ML-r²SCAN+D3 predicts that a-Ga12Si13As17Te53Se5 (remark: a learned potential made the glass) has an estimated energy gap excluding band tails of 1.19 eV. ML-r²SCAN+rVV10 predicts that P42/mnm TiO2(110) on Pnma Ca3SiO(100) (remark: this method failed a lab check) has an interfacial work of separation of 1.52 J m⁻². an ML model of a dielectric-dependent hybrid + SOC gives the YGa0.25Sc0.75O3–LaScO3 heterointerface (substrate: LaScO3(001)) (remark: this method failed a lab check) a conduction-band offset (LaScO3 minus YGa0.25Sc0.75O3) of -0.15 eV. ML-DFT-r2SCAN predicts that a (114) slab of AgGa2Ti5 [I4/mmm] has a work function Φ of 4.25 eV.